Estimated by a model fitted to DFT

We ran surrogate HSE06 on the Mg_Sn-Si_Sn complex in alpha-SnO (P4/nmm) and found that its complex binding energy for total charge 0 is 0.19 eV.
When a complex of bromine on the germanium site and tellurium replacing a germanium atom in alpha-Ge is calculated with surrogate HSE06, the binding energy of the 0 complex is 1.54 eV.
When a Ga_W substitution paired with a sulfur vacancy in tungstenite (WS2) (P63/mmc) is calculated with estimated HSE06, the binding energy for all-neutral constituents is 1.06 eV.
When a nearest-neighbor pair of an extra, interstitial Na atom and an Al_C substitution in diamond is calculated with ML-predicted HSE06, the binding energy (positive if they attract) (Fermi level at mid-gap) is 1.3 eV.
We ran ML-predicted HSE06 on one Ga atom in place of a host Al atom adjacent to the Lu-on-Al substitution in wurtzite AlN (P63mc) and found that its reaction energy gain for Ga_Al(0) + Lu_Al(+1) → Ga_Al–Lu_Al(+1) is -0.01 eV.
When a Nb atom occupying a Hf site paired with Nb substituting for Hf in monoclinic HfO2 (P21/c) is calculated with surrogate HSE06, the binding energy in the neutral charge state is 0.13 eV.
We ran ML-predicted HSE06 on S at a N site next to an extra, interstitial Be atom in wurtzite GaN and found that its binding energy of the complex formed via S_N(+1) + Be_i(+2) + 2 e⁻ → S_N–Be_i(+1) is -0.38 eV.
We ran ML-predicted HSE06 on B at a site normally held by C in the first coordination shell of a single Pd atom replacing Si in 3C-SiC and found that its binding energy for B_C(-1) + Pd_Si(0) → B_C–Pd_Si(-1) is 1.03 eV.
We ran surrogate HSE06 on the P_Ga substitutional defect adjacent to an interstitial O atom in zinc-blende GaP and found that its complex binding energy, P_Ga(0) + O_i(0) → P_Ga–O_i(0) is 0.77 eV.
We ran ML-estimated HSE06 on the nearest-neighbour configuration of F on the O sublattice and a single Cd atom replacing In in crystalline InGaZnO4, with Ga and Zn ordered in rows and found that its stabilization energy of the pair in Cd_In(0) + F_O(+1) → Cd_In–F_O(+1) is 0.25 eV.
When substitutional C on the O sublattice paired with a F atom occupying an O site in wurtzite ZnO is calculated with ML-estimated HSE06, the association energy for C_O(+4) + F_O(+1) → C_O–F_O(+5) is -1.47 eV.
We ran ML-predicted HSE06 on Mg on B's site next to Sn on B's site in cubic BN and found that its neutral-state association energy is 5.38 eV.
When a H_i interstitial beside Lu on the In site in bixbyite In2O3 (Ia-3) is calculated with ML-HSE06, the binding energy (positive if they attract) (Lu_In(0) + H_i(+1) → Lu_In–H_i(+1)) is 0.09 eV.
We ran estimated HSE06 on a titanium atom occupying a hafnium site beside substitutional silver on the silicon sublattice in HfSiO4 (I41/amd) and found that its binding energy in the neutral charge state is 0.68 eV.
We ran estimated HSE06 on the 1NN complex of one C atom in place of a host O atom with the Fe_i defect in monoclinic ZrO2 and found that its complex binding energy for total charge -2 is 0.55 eV.
When Li on the Si sublattice as a nearest neighbour of an extra Fe atom between lattice sites in alpha-quartz SiO2 is calculated with ML-HSE06, the binding energy with the Fermi level at the valence band's top is 1.33 eV.
When the Ag_Ga substitutional defect in the first coordination shell of substitutional Ca on the Ga site in β-Ga2O3 is calculated with ML-HSE06, the binding energy (positive if they attract) (Ag_Ga(0) + Ca_Ga(0) → Ag_Ga–Ca_Ga(0)) is 0.62 eV.
We ran estimated HSE06 on Be on Sc's site next to Mg on Sc's site in C-type Sc2O3 and found that its neutral-state association energy is 0.98 eV.
We ran surrogate HSE06 on a H interstitial beside Fe at a Mo site in 2H-MoS2 and found that its energy lowering upon pairing, Fe_Mo(0) + H_i(+1) → Fe_Mo–H_i(+1) is 0.08 eV.
We ran estimated HSE06 on a complex of one B atom in place of a host Al atom and interstitial F at nearest-neighbour separation in sapphire (Al2O3) and found that its binding energy (positive if they attract) (between neutral defects) is 0.92 eV.
We ran surrogate HSE06 on the Ag_Si-Ag_Si pair in diamond cubic Si (Fd-3m) and found that its binding energy of the complex formed via Ag_Si(0) + Ag_Si(+1) → Ag_Si–Ag_Si(+1) is 1.63 eV.
When the N_Sb-H_i complex in zinc-blende GaSb is calculated with ML-predicted HSE06, the binding energy evaluated at the conduction band's bottom is 1.27 eV.
When the Hf vacancy in the first coordination shell of substitutional Al on the Hf site in Hf0.5Zr0.5O2 in hafnia's polar orthorhombic form, with Hf and Zr in alternate (001) planes is calculated with estimated HSE06, the complex binding energy, Al_Hf(-1) + v_Hf(-4) → Al_Hf–v_Hf(-5) is 0.07 eV.
When the As_N-Se_O complex in sinoite (Si2N2O) is calculated with ML-predicted HSE06, the binding energy of the +1 complex is 0.58 eV.